Surrogate-model predictions

formula & symmetry & case & functional & remark & result \\
\hline
m-HfO2 & - & complex of a single Hf vacancy and a single Hf vacancy at nearest-neighbour separation & estimated HSE06 & - & pair binding energy (v_Hf(0) + v_Hf(0) → v_Hf–v_Hf(0)) 1.13 eV \\
zinc-blende AlAs & F-43m & C_As-Zn_Al pair & ML-estimated HSE06 & - & energy released by the reaction C_As(-1) + Zn_Al(-1) → C_As–Zn_Al(-2) -0.5 eV \\
cubic Y2O3 & - & Lu at a site normally held by Y and a single F atom replacing O on neighbouring sites & ML-estimated HSE06 & shallow levels aren't counted & energy of the +1/0 transition above the valence band top 5.05 eV \\
monoclinic Ga2O3 & - & Fe at a Ga site paired with Ni in place of one Ga atom & surrogate HSE06 & - & binding energy with the Fermi level at the conduction band's bottom -0.33 eV \\
C & Fd-3m & interstitially diffusing B carrying total charge +3, diamond-cubic & ML-r2SCAN & - & migration barrier 1.28 eV \\
ZrO2 & P42/nmc & Ga on interstitial sites with charge +1, tetragonal & ML-estimated HSE06 & - & kinetic barrier to long-range diffusion 1.54 eV \\
GaN & - & +1 state of the P interstitial, wurtzite & ML-predicted r2SCAN & - & migration enthalpy 1.18 eV \\
α-Al2O3 & - & Ti_Al substitutional defect adjacent to the Be_Al substitutional defect & ML-estimated HSE06 & shallow levels aren't counted & ε(+1/0) measured down from the conduction band edge 7.42 eV \\
4H-SiC & - & P on Si's site next to a vacancy of C & ML-predicted HSE06 & shallow levels aren't counted & +1/0 ionization level above the VBM 1.88 eV \\
wurtzite AlN & - & Ga_Al-Mn_i pair & surrogate HSE06 & - & energy gain upon Ga_Al(0) + Mn_i(-1) → Ga_Al–Mn_i(-1) 0.28 eV \\
crystalline InGaZnO4, with Ga and Zn ordered in rows & - & nearest-neighbor pair of a Fe_i interstitial and Zr substituting for In & estimated HSE06 & - & energy lowering upon pairing, Zr_In(+1) + Fe_i(0) → Zr_In–Fe_i(+1) 0.1 eV \\
α-quartz SiO2 & P3221 & Al_Si-Br_O pair & ML-HSE06 & - & binding energy in the neutral charge state 6.28 eV \\
2H-WSe2 & P63/mmc & substitutional sodium on the tungsten sublattice paired with a N_i interstitial & ML-estimated HSE06 & shallow levels aren't counted & -1/-2 level relative to the VBM 0.7 eV \\
Si & - & W on the Si site paired with a Si vacancy, q = 0, diamond-cubic & ML-r2SCAN & - & migration barrier 2.28 eV \\
β-Si3N4 & - & Ti_Si-Be_i pair & estimated HSE06 & - & binding energy (positive if they attract) (Ti_Si(-1) + Be_i(+2) → Ti_Si–Be_i(+1)) 2.03 eV \\
CuAu-type InGaAs2 & - & Nb on the Ga sublattice directly beside the Li_i defect, an ordered alloy & surrogate HSE06 & - & equilibrium binding energy at mid-gap 0.11 eV \\
rutile SnO2 & - & Si on O's site next to a vacancy of Sn & estimated HSE06 & shallow levels aren't counted & transition level above valence band (+2/0) 2.34 eV \\
HfSiO4 & I41/amd & substitutional Y on the Hf site next to the K-on-Si substitution & ML-predicted HSE06 & - & binding energy evaluated at the valence band's top 0.55 eV \\
zinc-blende GaAs & - & W on Ga's site next to interstitial Ni & estimated HSE06 & - & binding energy (positive if they attract) (between neutral defects) 0.36 eV \\
ZnTe & F-43m & migration of interstitial Ga, zinc-blende, charge 0 & estimated r2SCAN & - & hopping barrier for long-range diffusion 0.97 eV \\
wurtzite ZnO & - & -1 state of the B_Zn–V_Zn complex & surrogate HSE06 & - & diffusion barrier 2.12 eV \\
bixbyite In2O3 & - & substitutional Cu on the In sublattice next to Sc at an In site & ML-estimated HSE06 & - & binding energy for all-neutral constituents 0.17 eV \\